{"formula": "NaMgBi3TiSi2O12", "sg": "#5", "xc": "ML-DFT (r2SCAN)", "net spin moment [μ_B/atom]": 0.000}
{"formula": "V2PdTe5Se", "sg": "R-3", "xc": "ML-r2SCAN+rVV10", "12 component of the elastic stiffness tensor in Voigt notation [GPa]": 27}
{"formula": "Cs2RbMo3F12", "sg": "#12", "xc": "ML-r2SCAN+U", "formation enthalpy with spin-orbit coupling [eV atom⁻¹]": -2.90}
{"formula": "Sr6Zn2CuAg5Rh4", "sg": "P4mm", "xc": "ML-DFT (r2SCAN)", "ρλ product along the best axis [×10⁻¹⁶ Ω m²]": 24.4}